formula & theory & remark & barrier height ΦBn [eV] \\
\hline
Pd3Sn in contact with InAlAs2(001) & ML-r2SCAN with HSE06 band edges & this method failed a lab check & 0.62 \\
Y2C on H-terminated diamond(110) & ML-r2SCAN with HSE06 band edges & this method failed a lab check & 3.93 \\
YIr2 in contact with 3C-SiC(100) & ML-r2SCAN with HSE06 band edges & this method failed a lab check & 0.65 \\
Er3Si5 in contact with 6H-SiC(0001) & ML-r2SCAN with HSE06 band edges & this method failed a lab check; 4f levels left out & 1.00 \\
Ti3Ga on AlGaN2(10-10) & ML-r2SCAN with HSE06 band edges & this method failed a lab check & 1.41 \\
Ti3Sb in contact with GaSb(100) & ML-r2SCAN with HSE06 band edges & this method failed a lab check & 0.44 \\
Pd5B2 in contact with InAlP2(110) & ML-r2SCAN with HSE06 band edges & this method failed a lab check & 1.15 \\
Nb3Rh in contact with AlN(0001) & ML-r2SCAN with HSE06 band edges & this method failed a lab check & 2.70 \\
ErBi in contact with β-Ga2O3(100) & ML-r2SCAN with HSE06 band edges & this method failed a lab check; 4f levels left out & 0.12 \\
Ir on F-terminated diamond(001) & ML-r2SCAN with HSE06 band edges & this method failed a lab check & 2.26 \\
TiNi in contact with diamond(100) & ML-r2SCAN with HSE06 band edges & this method failed a lab check & 3.91 \\
TiIr in contact with GaAs(100) & ML-r2SCAN with HSE06 band edges & this method failed a lab check & 0.48 \\